Estimated by a model fitted to DFT

With ML-estimated r2SCAN+rVV10, we obtain for a film of Mo(110) on Hf-terminated orthorhombic perovskite-type SrHfO3(010) (remark: this method failed a lab check: a work of adhesion's change between two substrates) a work of separation of 1.77 J/m².

Calculations on orthorhombic PtGe2(110) grown on cubic NaBr(100) with ML-estimated r2SCAN+rVV10 (remark: this method failed a lab check: work of separation) yield a work of separation of 0.22 J/m².

Calculations on P63/mmc Mg(10-10) on I-42m V3S(101) with ML-estimated r2SCAN+rVV10 yield a work of separation of 2.07 J/m².

With ML-estimated r2SCAN+rVV10, we obtain for a film of Co(0001) on CrB-type VB(101) (remark: this method has passed no lab check, and failed one on pairs that react) a work of separation of 4.25 J/m².

Calculations on cubic Ca(100) grown on cubic SrTe(100) with ML-estimated r2SCAN+rVV10 (remark: this method failed a lab check: work of separation) yield a work of separation of 0.59 J/m².

Calculations on P6/mmm YSi2(11-20) on P63/mcm Sc5Si3(0001) with ML-estimated r2SCAN+rVV10 yield a work of separation of 2.36 J/m².

With ML-estimated r2SCAN+rVV10, we obtain for Cmcm ScGe(111) on Fm-3m YSb(100) a work of separation of 1.33 J/m².

Calculations on hexagonal SrP(10-10) grown on cubic Ca3SnO(110) with ML-estimated r2SCAN+rVV10 yield a work of separation of 1.27 J/m².

Calculations on hexagonal Zr(10-10) grown on rhombohedral Sb(0001) with ML-estimated r2SCAN+rVV10 yield a work of separation of 2.33 J/m².

Calculations on Im-3m Mo(110) on P-62m Yb3Si5(10-11) with ML-estimated r2SCAN+rVV10 yield a work of separation of 3.43 J/m².

Calculations on Fm-3m TiN(100) on Cmcm ScGe2(010) with ML-estimated r2SCAN+rVV10 yield a work of separation of 1.49 J/m².

With ML-estimated r2SCAN+rVV10, we obtain for cubic CoSi2(111) grown on tetragonal TeO2(110) (remark: this method failed a lab check: work of separation) a work of separation of 1.8 J/m².

With ML-estimated r2SCAN+rVV10, we obtain for P-3m1 TiSe2(0001) on R-3m KErS2(0001) (remark: this method failed a lab check: work of separation) a work of separation of 0.33 J/m².

With ML-estimated r2SCAN+rVV10, we obtain for hexagonal Ti2InN(10-10) grown on tetragonal SnO2(100) (remark: this method failed a lab check: work of separation) a work of separation of 2.42 J/m².

Calculations on R-3 ZnSnF6(01-12) on Fd-3m C(110) with ML-estimated r2SCAN+rVV10 yield a work of separation of 0.5 J/m².

Calculations on P63/mmc Pr(0001) on P63/mmc Os(10-11) with ML-estimated r2SCAN+rVV10 yield a work of separation of 4.05 J/m².

Calculations on face-centered cubic Ni(110) grown on orthorhombic antiperovskite Sr3SiO(100) with ML-estimated r2SCAN+rVV10 (remark: this method failed a lab check: work of separation) yield a work of separation of 1.98 J/m².

Calculations on trigonal ZrTe2(0001) grown on cubic MgAu(111) with ML-estimated r2SCAN+rVV10 yield a work of separation of 0.87 J/m².

With ML-estimated r2SCAN+rVV10, we obtain for cubic ScPd3(100) grown on cubic Laves phase NdPt2(110) a work of separation of 3.31 J/m².

Calculations on tetragonal Nb5Ge3(110) grown on monoclinic ScNbO4(110) with ML-estimated r2SCAN+rVV10 (remark: this method failed a lab check: work of separation) yield a work of separation of 2.04 J/m².

Calculations on cubic Laves phase HfMo2(111) grown on hexagonal Ti2GaC(0001) with ML-estimated r2SCAN+rVV10 yield a work of separation of 5.48 J/m².

With ML-estimated r2SCAN+rVV10, we obtain for hexagonal TaSi2(10-10) grown on hexagonal MoTe2(0001) (remark: this method failed a lab check: work of separation) a work of separation of 0.9 J/m².

Calculations on rhombohedral Sr2NBr(10-14) grown on β-KBiS2(10-14) with ML-estimated r2SCAN+rVV10 yield a work of separation of 1.21 J/m².

With ML-estimated r2SCAN+rVV10, we obtain for P63/mcm Ti5Si3(0001) on Pm-3m TbMg(100) a work of separation of 2.71 J/m².